Machine-learning estimates, not calculations

{"compound": "ZB InP", "system": "interstitial Ni atom next to a Ga-on-P substitution", "method": "ML-estimated HSE", "association energy for neutral defects (energy released on pairing) [eV]": 0.84}